Properties predicted by machine learning for possibly hypothetical materials (not calculations).

compound; symmetry; case; method; remark; result
Pd2Ge/silicon(110) contact; -; -; ML-r²SCAN with HSE06 band edges; this method failed a lab check; barrier height ΦBn 0.58 eV
lanthanum monogermanide/AlGaN2(0001) contact; -; -; ML-r²SCAN with HSE06 band edges; this method failed a lab check; barrier height ΦBn 0.85 eV
GaAs/Zn0.1875Mg0.8125S0.625Te0.375 on GaSb(110); -; -; ML-HSE06 with spin–orbit coupling; this method failed a lab check; CBM of the second layer relative to the first layer 1.16 eV
R-3m MgAl2Se4(0001) on Pmn21 Ag3PSe4(010); -; -; ML-r²SCAN+rVV10; this method failed a lab check; work of separation (WoS) 0.22 J m-2
Ca2Rh4Sb3Si; P-4m2; -; ML-r2SCAN; -; estimated bandgap 0.00 eV
P-62m sodium peroxide (10-10) covered by Fd-3m magnesium orthogermanate (110); -; -; ML-r²SCAN+rVV10; this method failed a lab check; work of separation (WoS) 2.21 J m-2
CaZrO3; P321; -; ML-r2SCAN; -; εs 21.2
yttrium silicon titanium oxide glass (Y0.49Si0.31Ti0.2O1.755); -; -; ML-r2SCAN; a learned potential made the glass; estimated band gap Eg including band-tail states 3.48 eV
Fm-3m Ag(111) on P63/mmc InSe(0001); -; -; ML-r²SCAN+rVV10 with HSE06 band edges; this method failed a lab check; barrier height ΦBn -0.29 eV
(Si0.58Te0.34Hf0.08)O2 glass; -; -; ML-r²SCAN+rVV10; a learned potential made the glass; Young's modulus 58 GPa
La3AlO6; P-1; -; ML-r2SCAN; -; optical dielectric constant calculated with r2SCAN 3.77
Zn3NiTa2O9; P-3m1; (0001) face; ML-r2SCAN; -; surface energy 0.89 J m-2
V2AlHo; P63/mmc; (10-10) face; ML-PBEsol; -; surface energy 1.66 J m-2
1L platinum disulfide in contact with silver(100); -; -; ML-r²SCAN+rVV10; -; rigid work of separation 0.91 J m-2
AlIn3C2F2; P-1; -; ML-HSE06; -; estimated bandgap 0.43 eV
zinc selenide/InxAl1−xP (x = 0.625) heterojunction grown on In0.25Ga0.75As(001); -; -; ML-HSE06 with spin–orbit coupling; this method failed a lab check; VBM of the first layer relative to the second layer -0.21 eV